Properties predicted by machine learning for materials that may not exist (not simulated directly)

[ML-r2SCAN meta-GGA] Mg2Pd2Al in Immm: absorptive part of the interband relative permittivity at 3 eV = 8.3
[ML-r2SCAN meta-GGA] Pd16Zn3Al7Ca3F7 in R-3m, #166: absorptive part of the interband relative permittivity at 3 eV = 7.61
[ML-r2SCAN meta-GGA] Au6Pd4CoBe2Mn2 in Fddd, #70: absorptive part of the interband relative permittivity at 3 eV = 11.4
[ML-r2SCAN meta-GGA] tetragonal Ni12P5: absorptive part of the interband relative permittivity at 3 eV = 10.2